Estimates, from a fitted model

For each compound: ML-estimated band gap [eV]; ML-estimated hardness [GPa]; ML-estimated volume per atom V₀ [Å³]; ML-estimated highest optical phonon frequency [cm⁻¹]; ML-estimated point of fusion [K]
Bi2Te2Se0.75S0.25 = 0.28 0.9 31.8 178 882
KSmSe2 [R-3m] = 2.96 1.6 29.9 176 1691
Sr13Dy8Zn4Pd4O37 = 2.34 9 13.62 682 1889
I0.9H0.1 = 1.46 0.64 40.6 929 312
Zn0.09Cd0.91Te0.96Se0.04 = 1.53 0.77 32.7 175 1268
K10Zn4Ge3.84Sn0.16S17 = 3.19 1.6 25.6 431 1091
Zn0.95Co0.05Rh2O4 [Fd-3m] = 2.09 10 11.03 638 1888
CaSi6.72Ge0.28N10 = 4.45 20 11.36 1123 2024